However they are worded, all statements below give machine-learned estimates of the named method's results, not calculations or measurements. Some random noise has been added.

If you need the dopant segregation energy (best interface site relative to the semiconductor interior, negative if the interface is preferred) for one W atom in an interstitial position at the boundary between Ge(111) and a film of Yb$_3$Ge$_5$ (remark: an idealized interface), ML-estimated DFT (r2SCAN) gives about -1.3 eV.
The segregation energy (best interface site versus semiconductor bulk, negative values favour pile-up) for the a-Ta$_{0.8}$B$_{0.2}$O$_{2.3}$/Si$_3$Ge(001) heterointerface hosting a single Ru interstitial (remark: an idealized interface; a learned potential made the glass), according to ML-estimated DFT (r2SCAN), is -0.8 eV.
ML-estimated DFT (r2SCAN) predicts the segregation energy (negative when the best interface site is more stable than a site inside the semiconductor) for the Au_i defect at the Os/SiGe(001) interface (remark: an idealized interface) to be -2.3 eV.
Using ML-estimated DFT (r2SCAN), we find that the minimum segregation energy (interface minus semiconductor interior, at the most favourable site) for one Ag atom in an interstitial position where Ga meets Si(111) (remark: an idealized interface) is -2.7 eV.
When one Zn atom in place of a host Ge atom at the interface that Ge(001) forms with Sc$_5$Si$_3$ (remark: an idealized interface) is treated with ML-estimated DFT (r2SCAN), the interface segregation energy (lowest-energy interface site minus semiconductor bulk site) is about -1.10 eV.
For the bulk-to-interface segregation energy for Ga on a host lattice site at the boundary between Si(110) and a film of YZn$_3$ (remark: an idealized interface), the ML-estimated DFT (r2SCAN) value is -0.9 eV.
